# A fitted model's guesses for materials that may not exist (not simulated directly)

ML-HSE06 + SOC predicts that the InP/Ga0.875In0.125Sb heterojunction grown on GaSb(001) has an estimated band gap of InP of 0.90 eV. ML-r²SCAN+rVV10 gives a-Ta0.39Ti0.33Nb0.28O2.33 (remark: a learned potential made the glass) a mean bond distance of 1.949 Å.